Rough figures, taken from calculations and perturbed at random.

The approximate DFT-r2SCAN binding energy (positive if they attract) (C_Al(+1) + La_Al(+1) → C_Al–La_Al(+2)) for the La_Al–C_Al pair in alpha-Al2O3 (No. 167) is 1.05 eV.
Question: For the N_i–As_N pair in GaN, what is the transition level above valence band (+1/0) in approximate DFT-r2SCAN? Answer: about 1.26 eV.
The approximate r²SCAN+rVV10 with HSE06 band edges data give the electron barrier for SnO2-terminated BaSnO3(001) covered by Cu3Au(111) as about 0.56 eV.
The approximate DFT-HSE06 data give the energy relative to the main interface site (as an interstitial, in the interior of Al0.5Ga0.5As) for the hydrogen interstitial at the interface between Al0.5Ga0.5As and the GaAs(001) substrate (sheet concentration of 1.56×10¹⁴ atoms/cm²) as -0.03 eV.
The value we adopt for the approximate DFT-r2SCAN metastable transition level above valence band (+6/+5) of the C_O defect in monoclinic ZrO2 (No. 14) (remark: C_O(+6) may not be converged) is about 2.42 eV.
Here the valence offset (film less substrate) for a film of R-3c InF3(10-14) on R-3c Al2O3(11-23) is given by approximate r²SCAN+rVV10 with HSE06 band edges as -3.52 eV.
With the approximate DFT-r2SCAN functional, the unrelaxed work of separation for Pt3Ga on amorphous SiO2 (remark: a learned potential made the glass) works out to about 0.44 J/m².
For reference, the approximate DFT-r2SCAN segregation energy (from the interior of Ge) for O as an interstitial at the interface of Ge on Si(001) (1.69×10¹⁴ per cm²) (remark: a nearly equal site gives another shift) is -1.66 eV.
We report the approximate r²SCAN+rVV10 with HSE06 band edges conduction offset (film less substrate) for a film of P3221 SiO2(10-10) on R-3m Sr3V2O8(0001) as 2.4 eV.
At the approximate DFT-r2SCAN level, the segregation energy per defect for a Σ5(310) grain boundary in copper with sulfur occupying interstice 1 and oxygen replacing the host atom at the spacious site is about -0.8 eV.
Approximate DFT-r2SCAN predicts the shift of the band offsets (Si0.5Ge0.5 less Si) for carbon occupying Ge or Si lattice sites at the interface of Si0.5Ge0.5 on (110)-oriented silicon (sheet concentration of 1.19×10¹⁴ atoms/cm²) (remark: the alloy is an ordered stand-in) to be about 0.0 eV.
The approximate DFT-r2SCAN prediction for the binding energy (positive if they attract) (Be_Al(-1) + Y_Al(0) → Be_Al–Y_Al(-1)) of the Y_Al–Be_Al pair in AlN is about 0.46 eV.
For the transition level above valence band (0/-1) for the F_i–La_Ca pair in fluorite CaF2 (remark: the host may rearrange around La_Ca–F_i(-1)), the approximate DFT-r2SCAN value is about 8.07 eV.
If approximate DFT-r2SCAN is used for W vacancy in 2H-WS2 (P63/mmc), the resulting transition level above valence band (-1/-2) is 0.5 eV.
The approximate DFT-HSE06 functional places the transition level above valence band (+2/+1) for the Ta_Hf–Si_Hf pair in ordered Hf0.5Zr0.5O2 (No. 7, ordered arrangement of the alloy atoms) at 0.99 eV.
